Neural-network predictions for real and hypothetical materials (not first-principles results).

With ML-r2SCAN+rVV10 shifted to the HSE06 gap, we obtain for Cs5TlI6 in No. 12 a birefringence Δn at long wavelengths of 0.0014. Calculations on C26H24F6Mn2P2 in No. 2 with ML-r2SCAN+rVV10 shifted to the HSE06 gap yield a birefringence Δn at long wavelengths of 0.113. Calculations on C5H13ClN2O in P21 with ML-r2SCAN+rVV10 shifted to the HSE06 gap yield a birefringence Δn at long wavelengths of 0.050. Calculations on Li2BeI4 in No. 62 with ML-r2SCAN+rVV10 shifted to the HSE06 gap yield a birefringence Δn at long wavelengths of 0.0178.